# Predictions of a model fitted to DFT for possibly hypothetical materials

[ML-r2SCAN+rVV10] RbBi5Te8 (space group C2/m, monoclinic): B_0 = 24.9 GPa
[ML-r2SCAN+rVV10] ScMgSb (space group P4/nmm, tetragonal): B_0 = 64 GPa